Predictions of a model fitted to DFT for known or invented materials.

Task: estimate the ML-HSE06 + spin-orbit coupling result for the Al₀.₁₈₇₅Ga₀.₈₁₂₅As₀.₃₁₂₅P₀.₆₈₇₅/AlAs heterojunction, (110) orientation, at the in-plane lattice constant of GaAs (remark: this method failed a lab check).
Answer: hole barrier from the first layer into the second 0.3 eV

Task: estimate the ML-HSE06 + spin-orbit coupling result for the AlGaN (Al fraction 0.625)/InAlN (In fraction 0.375) heterojunction, (0001) orientation, at the in-plane lattice constant of AlN (remark: this method failed a lab check).
Answer: hole barrier from the first layer into the second -0.7 eV

Q: What does ML-HSE06 + spin-orbit coupling give for the GaAsSb (Sb fraction 0.25)/In₀.₀₆₂₅Ga₀.₉₃₇₅As₀.₄₃₇₅P₀.₅₆₂₅ heterojunction, (001) orientation, at the in-plane lattice constant of AlAs₀.₅P₀.₅ (remark: this method failed a lab check)?
A: The hole barrier from the first layer into the second is 0.7 eV.

Task: estimate the ML-HSE06 + spin-orbit coupling result for the Al₀.₀₆₂₅Ga₀.₉₃₇₅As₀.₈₁₂₅P₀.₁₈₇₅/ZnSSe (Se fraction 0.5) heterojunction, (001) orientation, at the in-plane lattice constant of GaAs (remark: this method failed a lab check).
Answer: hole barrier from the first layer into the second 1.0 eV

Q: What does ML-HSE06 + spin-orbit coupling give for the InAlAs (In fraction 0.6875)/ZnTe heterojunction, (001) orientation, at the in-plane lattice constant of GaSb (remark: this method failed a lab check)?
A: The hole barrier from the first layer into the second is 0.0 eV.

Task: estimate the ML-HSE06 + spin-orbit coupling result for the SiGe (Ge fraction 0.625)/Hg₀.₃₁₂₅Zn₀.₆₈₇₅S₀.₃₇₅Se₀.₆₂₅ heterojunction, (110) orientation, at the in-plane lattice constant of GaAs (remark: this method failed a lab check).
Answer: hole barrier from the first layer into the second 1.0 eV

Q: What does ML-HSE06 + spin-orbit coupling give for the In₀.₅Ga₀.₅As₀.₅₆₂₅P₀.₄₃₇₅/AlPSb (Sb fraction 0.3125) heterojunction, (001) orientation, at the in-plane lattice constant of GaAs (remark: this method failed a lab check)?
A: The hole barrier from the first layer into the second is 0.1 eV.

Q: What does ML-HSE06 + spin-orbit coupling give for the SiGe (Ge fraction 0.71875)/SiGe (Ge fraction 0.25) heterojunction, (001) orientation, at the in-plane lattice constant of Ge (remark: this method failed a lab check)?
A: The hole barrier from the first layer into the second is 0.2 eV.

Q: What does ML-HSE06 + spin-orbit coupling give for the In₀.₇₅Al₀.₀₆₂₅Ga₀.₁₈₇₅P/InP heterojunction, (001) orientation, at the in-plane lattice constant of GaAs (remark: this method failed a lab check)?
A: The hole barrier from the first layer into the second is -0.1 eV.

Task: estimate the ML-HSE06 + spin-orbit coupling result for the InGaN (In fraction 0.25)/AlGaN (Al fraction 0.3125) heterojunction, (0001) orientation, at the in-plane lattice constant of InN (remark: this method failed a lab check).
Answer: hole barrier from the first layer into the second 0.2 eV

Task: estimate the ML-HSE06 + spin-orbit coupling result for the In₀.₁₈₇₅Ga₀.₈₁₂₅P₀.₈₁₂₅Sb₀.₁₈₇₅/SiGe (Ge fraction 0.46875) heterojunction, (110) orientation, at the in-plane lattice constant of Si₀.₂₅Ge₀.₇₅ (remark: this method failed a lab check).
Answer: hole barrier from the first layer into the second -0.1 eV

Q: What does ML-HSE06 + spin-orbit coupling give for the GaAs/HgCdS (Hg fraction 0.5625) heterojunction, (110) orientation, at the in-plane lattice constant of AlAs (remark: this method failed a lab check)?
A: The hole barrier from the first layer into the second is 0.7 eV.

Q: What does ML-HSE06 + spin-orbit coupling give for the In₀.₅Al₀.₄₃₇₅Ga₀.₀₆₂₅As/InAlAs (In fraction 0.25) heterojunction, (110) orientation, at the in-plane lattice constant of GaSb (remark: this method failed a lab check)?
A: The hole barrier from the first layer into the second is 0.1 eV.

Q: What does ML-HSE06 + spin-orbit coupling give for the In₀.₁₂₅Ga₀.₈₇₅As₀.₈₁₂₅P₀.₁₈₇₅/Ge heterojunction, (001) orientation, at the in-plane lattice constant of Si (remark: this method failed a lab check)?
A: The hole barrier from the first layer into the second is -0.6 eV.

Q: What does ML-HSE06 + spin-orbit coupling give for the InGaAs (In fraction 0.6875)/Cd₀.₆₈₇₅Mg₀.₃₁₂₅S₀.₇₅Te₀.₂₅ heterojunction, (110) orientation, at the in-plane lattice constant of In₀.₈₁₂₅Ga₀.₁₈₇₅As (remark: this method failed a lab check)?
A: The hole barrier from the first layer into the second is 0.9 eV.

Q: What does ML-HSE06 + spin-orbit coupling give for Zn0.0625Cd0.9375S0.75Se0.25/InP on InP(001) (remark: this method failed a lab check)?
A: The hole barrier from the first layer into the second is -0.7 eV.

Q: What does ML-HSE06 + spin-orbit coupling give for the In₀.₈₁₂₅Ga₀.₁₈₇₅As₀.₈₁₂₅Sb₀.₁₈₇₅/GaAs heterojunction, (001) orientation, at the in-plane lattice constant of In₀.₂₅Al₀.₇₅As (remark: this method failed a lab check)?
A: The hole barrier from the first layer into the second is 0.4 eV.

Task: estimate the ML-HSE06 + spin-orbit coupling result for the GaAsP (P fraction 0.75)/MgS₀.₅Se₀.₃₇₅Te₀.₁₂₅ heterojunction, (001) orientation, at the in-plane lattice constant of GaAs (remark: this method failed a lab check).
Answer: hole barrier from the first layer into the second 1.1 eV

Q: What does ML-HSE06 + spin-orbit coupling give for the In₀.₁₈₇₅Al₀.₁₂₅Ga₀.₆₈₇₅Sb/AlPSb (Sb fraction 0.875) heterojunction, (001) orientation, at the in-plane lattice constant of In₀.₀₆₂₅Ga₀.₉₃₇₅Sb (remark: this method failed a lab check)?
A: The hole barrier from the first layer into the second is 0.5 eV.

Q: What does ML-HSE06 + spin-orbit coupling give for AlSb/InAs0.625P0.375 on InP(110) (remark: this method failed a lab check)?
A: The hole barrier from the first layer into the second is 0.5 eV.

Task: estimate the ML-HSE06 + spin-orbit coupling result for the Al₀.₆₈₇₅Ga₀.₃₁₂₅P₀.₆₂₅Sb₀.₃₇₅/GaAs heterojunction, (110) orientation, at the in-plane lattice constant of Ge (remark: this method failed a lab check).
Answer: hole barrier from the first layer into the second 0.0 eV

Q: What does ML-HSE06 + spin-orbit coupling give for the InGaN (In fraction 0.1875)/AlGaN (Al fraction 0.1875) heterojunction, (101̄0) orientation, at the in-plane lattice constant of Mg₀.₃₁₂₅Zn₀.₆₈₇₅O (remark: this method failed a lab check)?
A: The hole barrier from the first layer into the second is 0.2 eV.

Q: What does ML-HSE06 + spin-orbit coupling give for the InAlAs (In fraction 0.3125)/HgCdS (Hg fraction 0.3125) heterojunction, (001) orientation, at the in-plane lattice constant of InAs₀.₇₅P₀.₂₅ (remark: this method failed a lab check)?
A: The hole barrier from the first layer into the second is 0.8 eV.

Q: What does ML-HSE06 + spin-orbit coupling give for the AlAsSb (Sb fraction 0.5625)/AlAs heterojunction, (001) orientation, at the in-plane lattice constant of GaSb (remark: this method failed a lab check)?
A: The hole barrier from the first layer into the second is 0.3 eV.

Task: estimate the ML-HSE06 + spin-orbit coupling result for the In₀.₁₂₅Al₀.₁₂₅Ga₀.₇₅As/AlGaSb (Al fraction 0.375) heterojunction, (110) orientation, at the in-plane lattice constant of In₀.₁₂₅Al₀.₈₇₅As (remark: this method failed a lab check).
Answer: hole barrier from the first layer into the second -1.0 eV

Task: estimate the ML-HSE06 + spin-orbit coupling result for the InGaAs (In fraction 0.6875)/InAlP (In fraction 0.5625) heterojunction, (001) orientation, at the in-plane lattice constant of In₀.₆₂₅Al₀.₃₇₅As (remark: this method failed a lab check).
Answer: hole barrier from the first layer into the second 0.5 eV

Task: estimate the ML-HSE06 + spin-orbit coupling result for the In₀.₆₂₅Al₀.₃₇₅As₀.₅₆₂₅Sb₀.₄₃₇₅/In₀.₁₂₅Al₀.₈₇₅As₀.₃₁₂₅Sb₀.₆₈₇₅ heterojunction, (001) orientation, at the in-plane lattice constant of InP (remark: this method failed a lab check).
Answer: hole barrier from the first layer into the second 0.1 eV

Task: estimate the ML-HSE06 + spin-orbit coupling result for the InGaP (In fraction 0.8125)/Hg₀.₅Zn₀.₅S₀.₃₁₂₅Se₀.₆₈₇₅ heterojunction, (110) orientation, at the in-plane lattice constant of InP (remark: this method failed a lab check).
Answer: hole barrier from the first layer into the second 0.2 eV

Task: estimate the ML-HSE06 + spin-orbit coupling result for the CdSSe (Se fraction 0.625)/AlAsSb (Sb fraction 0.75) heterojunction, (001) orientation, at the in-plane lattice constant of GaSb (remark: this method failed a lab check).
Answer: hole barrier from the first layer into the second -1.2 eV

Q: What does ML-HSE06 + spin-orbit coupling give for the GaAsSb (Sb fraction 0.1875)/AlGaAs (Al fraction 0.25) heterojunction, (001) orientation, at the in-plane lattice constant of GaAs (remark: this method failed a lab check)?
A: The hole barrier from the first layer into the second is 0.4 eV.

Task: estimate the ML-HSE06 + spin-orbit coupling result for the AlP/In₀.₁₈₇₅Al₀.₄₃₇₅Ga₀.₃₇₅P heterojunction, (001) orientation, at the in-plane lattice constant of GaAs (remark: this method failed a lab check).
Answer: hole barrier from the first layer into the second -0.3 eV

Task: estimate the ML-HSE06 + spin-orbit coupling result for the Si₀.₇₁₈₇₅Ge₀.₁₈₇₅Sn₀.₀₉₃₇₅/ZnSe heterojunction, (001) orientation, at the in-plane lattice constant of Si₀.₇₅Ge₀.₂₅ (remark: this method failed a lab check).
Answer: hole barrier from the first layer into the second 1.1 eV